Values estimated by a neural network for known or invented materials.

compound  space group  case  method  remark  result
V(110) on PbF2(110) (fluorite structure)  -  -  ML-r2SCAN+rVV10 with HSE06 band edges  -  Schottky barrier to the conduction band 2.11 eV
Si-Y-Ti-O-N glass (cation ratio Si:Y:Ti = 82:11:7, N/(N+O) = 0.35)  -  -  ML-HSE  a learned potential made the glass  predicted band gap E_g including band-tail states 3.42 eV
amorphous SiO2/HfO2 with an oxide layer of 75% Nb and 25% W  -  -  ML-r²SCAN  a learned potential made the glass; this method failed a lab check; the HfO2 is largely crystalline  shift in threshold voltage -0.226 V
film of SrPd₂ (100) (Fd3̄m) on BaSrTi₂O₆ (100) (I4mm) [perovskite (110)]  -  -  ML-r2SCAN+rVV10  this method failed a lab check  work of separation 1.44 J/m2
β-(AlₓGa₁₋ₓ)₂O₃ (x = 0.625)/β-Al₁.₂₅In₀.₂₅Ga₀.₅O₃ heterojunction, (010) orientation, at the in-plane lattice constant of β-AlGaO₃  -  -  an ML model of a dielectric-dependent hybrid + SOC  this method failed a lab check  valence-band edge of β-Al₁.₂₅Ga₀.₇₅O₃ above that of β-Al₁.₂₅In₀.₂₅Ga₀.₅O₃ 0.06 eV
LuIn(BO₃)₂  R3̄, No. 148  -  ML-r²SCAN  -  ε(0) 10.5
BL MoMgBr₅  -  -  ML-r2SCAN+rVV10  this method failed a lab check  work of separation 0.197 J/m2
Tl₂Mg₂USe₆  C2/m, No. 12  -  ML-r2SCAN+rVV10  -  predicted bandgap 0.80 eV
BiSrFeTe5  P21/c  -  ML-HSE  -  predicted bandgap 0.69 eV
HfTiTeNbOx glass (Hf:Ti:Te:Nb = 47:22:16:15)  -  -  ML-r2SCAN+rVV10  a learned potential made the glass  mass density (ρ) 6.77 g/cc
PtSb₂  C2/c, No. 15  antimony vacancy migration, path: the easiest  ML-HSE06 on a learned potential's paths  -  migration barrier E_m 1.31 eV
film of CoGa (111) (Pm3̄m) on BeSe (110) (F4̄3m)  -  -  ML-r2SCAN+rVV10  this method failed a lab check  work of separation 1.51 J/m2
film of CaWO₄ (001) (I4₁/a) on LaGaO₃ (110) (Pnma)  -  -  ML-r2SCAN+rVV10 with HSE06 band edges  -  valence-band edge of CaWO₄ above that of LaGaO₃ -0.95 eV
CaMn₇Ge₃  P3m1, No. 156  -  ML-r²SCAN  -  bulk modulus K 61 GPa
Ba₃Lu₄O₉  R3, No. 146  barium–lutetium anti-site defect pair, charge: 0  ML-r²SCAN  -  close anti-site pair energy 2.15 eV
CaZrSiO₅  P1̄, No. 2  -  ML-r²SCAN  -  bulk modulus K 113 GPa